# A fitted model's guesses (not simulated directly)

Within ML-r2SCAN, the (130) face of BaRh3Si6 (Cmcm, orthorhombic) is found to have a surface energy of 1.1 J/m². Within ML-r²SCANh, O11Sr3Te4 (P-1, triclinic) is found to have a formation energy of -1.9 eV per atom. Within ML-r²SCAN with HSE06's shift, amorphous Ga27Sn7Se66 (remark: a learned potential made the glass; this method failed a lab check) is found to have an estimated Tauc gap of 1.3 eV. the amorphous ZrO2–CaTa interface was studied in ML-r2SCAN (remark: a learned potential made the glass), where its unrelaxed work of separation equals 3.2 J/m². Within ML-r²SCAN+rVV10, the interface between Ta(110) and Pb-terminated PbTiO3(100) (remark: this method failed a lab check) is found to have a work of separation of 1.5 J/m². LaS4ScSn3Te2 (Fm-3m, cubic) was studied in ML-r2SCAN, where its electronic permittivity by r2SCAN equals 13. The (112) face of Fe3PtV12 (Pmmm, orthorhombic) was studied in ML-BEEF-vdW, on RPBE's structures, where its adsorption energy of H by BEEF-vdW equals -0.9 eV. magnesium pyroarsenate (Mg2As2O7) (P2_1/c, monoclinic) (300 K) was studied in ML-r2SCAN, where its isotopically pure lattice thermal conductivity equals 6 W/(m K). Within ML-HSE06, the (0001) surface of Mn4SiTe5Se (P-3m1) (from the bulk band edges) is found to have an ionization energy of 5.3 eV. A neutral O vacancy in CrTi23O48 (Pmmm) (O-rich) was studied in ML-r²SCAN+U, where its formation energy equals 0.9 eV. Within an ML model of a dielectric-dependent hybrid with spin–orbit coupling, CaSn0.5Ge0.5O3/PbTiO3 on SrTiO3(001) (remark: this method failed a lab check) is found to have a hole barrier from the first layer into the second of -1.8 eV. Ag2HfPd2 (Cmmm, orthorhombic) was studied in ML-r2SCAN, where its estimated band gap equals 0.0 eV. MoO10S2Ti2 (C2/c, monoclinic) was studied in ML-r²SCAN+rVV10, where its formation energy equals -2.2 eV per atom. amorphous S0.39As0.36Ge0.25 was studied in ML-r²SCAN+rVV10 (remark: a learned potential made the glass), where its Young's modulus equals 25 GPa. amorphous Hf62Ti31Ta7 oxide was studied in ML-r²SCAN+rVV10 (remark: a learned potential made the glass), where its Young's modulus equals 138 GPa. lutetium borate (LuBO3) (R-3c, rhombohedral) was studied in ML-r2SCAN, where its bulk modulus equals 163 GPa.